We used a machine-learned model to estimate what the named method would give for every value below; these are not calculations or measurements. Some random noise has been added.

Based on ML-HSE06, the interstitial binding energy (relative to the existing neutral cluster and a distant neutral interstitial, positive if bound) for the platinum interstitial attached to a monovacancy with four B substituted in its first shell in diamond-cubic Ge (Fd3̄m) is estimated at 3.93 eV.
For the sequential binding energy (energy with which the preformed neutral cluster holds one further neutral interstitial) for an interstitial titanium atom bound to a complex of one vacancy and one As on adjoining lattice sites in diamond-cubic Ge (Fd-3m), the ML-HSE06 value is 3.4 eV.
With exchange and correlation described by ML-HSE06, the total binding energy (fully separated minus clustered, neutral charge states throughout) for a vacancy decorated with one S and one P on adjacent substitutional sites in diamond-cubic Ge (Fd-3m, #227) is 3.8 eV.
For a zirconium interstitial adjacent to a hydrogen interstitial in Si, the ML-HSE06 binding energy Eb (neutral defects, positive if bound) is about 1.3 eV.
At the ML-HSE06 level, the attachment energy (one extra neutral interstitial joining a neutral cluster, positive if bound) for the Co_i defect attached to a vacant site bordered by two Te in substitutional positions in diamond cubic Si (#227) is about 2.31 eV.
What does ML-HSE06 give for the binding energy Eb (neutral pair from neutral constituents, isolated defects minus complex) of a scandium–tantalum defect pair (Sc(Si)–Ta(i)) in zincblende Si0.5Ge0.5 (an ordered alloy)? about 1.49 eV.
For a complex of a gallium substitutional and a sodium substitutional (Ga_Si–Na_Si) in silicon-I, we find the ML-HSE06 binding energy E_b (energy cost of separating the pair) for neutral pair from neutral constituents to be 1.1 eV.
